Predictions of a model fitted to DFT:

With ML-r2SCAN meta-GGA, we obtain for Gd4Lu9Zr3CdPd [Pmn2_1, No. 31] an unscreened plasma energy (minimum over polarisation directions) of 1.2 eV.
With ML-r2SCAN meta-GGA, we obtain for Sc3InO [Cmcm] an unscreened plasma energy (minimum over polarisation directions) of 1.6 eV.
With ML-r2SCAN meta-GGA, we obtain for Zr8Mo2Ni [C2/m, No. 12] an unscreened plasma energy (minimum over polarisation directions) of 2.4 eV.
With ML-r2SCAN meta-GGA, we obtain for Mg5Ta6TiSi2Sn3 [P1, No. 1] an unscreened plasma energy (minimum over polarisation directions) of 1.6 eV.
With ML-r2SCAN meta-GGA, we obtain for Sb2Ag7Ga2 [C2/m, No. 12] an unscreened plasma energy (minimum over polarisation directions) of 3.9 eV.
With ML-r2SCAN meta-GGA, we obtain for Sb6SnGe [P-6m2] an unscreened plasma energy (minimum over polarisation directions) of 3.7 eV.
Calculations on Hf2CrRu [P4/mmm, No. 123] with ML-r2SCAN meta-GGA yield an unscreened plasma energy (minimum over polarisation directions) of 3.6 eV.
With ML-r2SCAN meta-GGA, we obtain for Tm5MgIn3 [P6_3/mcm, No. 193] an unscreened plasma energy (minimum over polarisation directions) of 1.9 eV.
With ML-r2SCAN meta-GGA, we obtain for BaPd3Si5 [C2/m, No. 12] an unscreened plasma energy (minimum over polarisation directions) of 2.3 eV.
With ML-r2SCAN meta-GGA, we obtain for SrRh2Ge4 [P4/mmm, No. 123] an unscreened plasma energy (minimum over polarisation directions) of 3.4 eV.
With ML-r2SCAN meta-GGA, we obtain for Am2O2Se [P-3m1, No. 164] an unscreened plasma energy (minimum over polarisation directions) of 0.9 eV.
With ML-r2SCAN meta-GGA, we obtain for PdPt3Ga [Pnma, No. 62] an unscreened plasma energy (minimum over polarisation directions) of 2.7 eV.
Calculations on ScTiAs2 [I4_1/amd, No. 141] with ML-r2SCAN meta-GGA yield an unscreened plasma energy (minimum over polarisation directions) of 3.1 eV.
With ML-r2SCAN meta-GGA, we obtain for Ca2Cu9Au [Pmmm, No. 47] an unscreened plasma energy (minimum over polarisation directions) of 4.9 eV.
Calculations on Sr2MnCuGa4 [Amm2, No. 38] with ML-r2SCAN meta-GGA yield an unscreened plasma energy (minimum over polarisation directions) of 2.6 eV.
With ML-r2SCAN meta-GGA, we obtain for Mn2FeGa3 [Cmce] an unscreened plasma energy (minimum over polarisation directions) of 2.6 eV.
Calculations on SrYAu10 [Pmmm, No. 47] with ML-r2SCAN meta-GGA yield an unscreened plasma energy (minimum over polarisation directions) of 4.3 eV.
Calculations on Zr12TiAu3 [P4/mmm, No. 123] with ML-r2SCAN meta-GGA yield an unscreened plasma energy (minimum over polarisation directions) of 2.7 eV.
Calculations on LiSr2Ga7 [P-4m2, No. 115] with ML-r2SCAN meta-GGA yield an unscreened plasma energy (minimum over polarisation directions) of 2.3 eV.
With ML-r2SCAN meta-GGA, we obtain for Pd2MgSb [P-6m2, No. 187] an unscreened plasma energy (minimum over polarisation directions) of 4.5 eV.
With ML-r2SCAN meta-GGA, we obtain for La2Sn3Ga5 [Ibam, No. 72] an unscreened plasma energy (minimum over polarisation directions) of 3.0 eV.
With ML-r2SCAN meta-GGA, we obtain for Mn2CoPdRh7 [P4/nmm] an unscreened plasma energy (minimum over polarisation directions) of 3.3 eV.
Calculations on ErNiGe2Rh [I4/mmm, No. 139] with ML-r2SCAN meta-GGA yield an unscreened plasma energy (minimum over polarisation directions) of 3.7 eV.
Calculations on CaLa2YIr [P4/mmm, No. 123] with ML-r2SCAN meta-GGA yield an unscreened plasma energy (minimum over polarisation directions) of 2.9 eV.